amorphous Fe50P33Si11Ga6 was studied in ML-r2SCAN (remark: a learned potential made the glass), where its material density equals 6.10 g/cm^3.
Ca on Zn's site in MgZnTe2 in I-42d was studied in ML-r2SCAN+rVV10 with HSE06 band edges (remark: further charges may be stable), where its (0/1−) defect level above the top of the valence band equals 2.87 eV.